{"formula": "NaTaO3/K0.5Na0.5TaO3 heterojunction (substrate: Sr0.5Pb0.5SnO3(001))", "xc": "an ML model of a dielectric-dependent hybrid with spin–orbit coupling", "remark": "this method failed a lab check", "ΔEc (K0.5Na0.5TaO3 relative to NaTaO3) [eV]": -0.20}
{"formula": "β-(In0.125Ga0.875)2O3/β-Al1.25In0.5Ga0.25O3 heterojunction (substrate: β-In0.25Ga1.75O3(010))", "xc": "an ML model of a dielectric-dependent hybrid with spin–orbit coupling", "remark": "this method failed a lab check", "ΔEc (β-Al1.25In0.5Ga0.25O3 relative to β-In0.25Ga1.75O3) [eV]": 0.65}
{"formula": "β-AlIn0.5Ga0.5O3/β-(In0.125Ga0.875)2O3 heterojunction (substrate: β-Ga2O3(010))", "xc": "an ML model of a dielectric-dependent hybrid with spin–orbit coupling", "remark": "this method failed a lab check", "ΔEc (β-In0.25Ga1.75O3 relative to β-AlIn0.5Ga0.5O3) [eV]": -0.27}
{"formula": "LaGa0.25Sc0.75O3/KTa0.5Sb0.5O3 on SrTiO3(001)", "xc": "an ML model of a dielectric-dependent hybrid with spin–orbit coupling", "remark": "this method failed a lab check", "ΔEc (KTa0.5Sb0.5O3 relative to LaGa0.25Sc0.75O3) [eV]": -1.62}
{"formula": "LaLuO3/La0.5Bi0.5InO3 on BiAl0.25Sc0.75O3(001)", "xc": "an ML model of a dielectric-dependent hybrid with spin–orbit coupling", "remark": "this method failed a lab check", "ΔEc (La0.5Bi0.5InO3 relative to LaLuO3) [eV]": -2.24}
{"formula": "PbSn0.5Ti0.5O3/BiGa0.25Sc0.75O3 heterojunction (substrate: BiGa0.25Al0.75O3(001))", "xc": "an ML model of a dielectric-dependent hybrid with spin–orbit coupling", "remark": "this method failed a lab check", "ΔEc (BiGa0.25Sc0.75O3 relative to PbSn0.5Ti0.5O3) [eV]": 0.51}
{"formula": "SrZr0.25Sn0.75O3/LaGa0.25Sc0.75O3 heterojunction (substrate: KNbO3(001))", "xc": "an ML model of a dielectric-dependent hybrid with spin–orbit coupling", "remark": "this method failed a lab check", "ΔEc (LaGa0.25Sc0.75O3 relative to SrZr0.25Sn0.75O3) [eV]": 1.54}
{"formula": "La0.5Bi0.5ScO3/Sr0.5Ca0.5Hf0.25Sn0.75O3 heterojunction (substrate: GdScO3(001))", "xc": "an ML model of a dielectric-dependent hybrid with spin–orbit coupling", "remark": "this method failed a lab check", "ΔEc (Sr0.5Ca0.5Hf0.25Sn0.75O3 relative to La0.5Bi0.5ScO3) [eV]": 0.18}